Formula  Symmetry  Case  Functional  Remark  Transition level above valence band (+1/0) [eV]
MgS  R3m  F on S's site  ML-r2SCAN with HSE06 band edges  further charges may be stable  3.67